a cubic RbF(100)/CdSb-type ZnAs(010) junction was studied in ML-r2SCAN+rVV10 with HSE06 band edges, where its VBO (film relative to the substrate) equals -3.7 eV. Within ML-r2SCAN+rVV10, glassy (In<sub>2</sub>O<sub>3</sub>)<sub>0.265</sub>(Al<sub>2</sub>O<sub>3</sub>)<sub>0.206</sub>(SnO<sub>2</sub>)<sub>0.309</sub>(SiO<sub>2</sub>)<sub>0.221</sub> (remark: a learned potential made the glass) is found to have an E<sub>form</sub> of -2.3 eV atom⁻¹. Interstitial S in InYS3 in Cmc21 was studied in ML-r2SCAN+rVV10 with HSE06 band edges (remark: further charges may be stable), where its trap level E<sub>t</sub> − E<sub>v</sub> (+1/0) equals 0.6 eV. Within ML-r2SCAN, glassy (Nb<sub>2</sub>O<sub>5</sub>)<sub>0.76</sub>(La<sub>2</sub>O<sub>3</sub>)<sub>0.24</sub> (remark: a learned potential made the glass) is found to have an ε(0) of 23.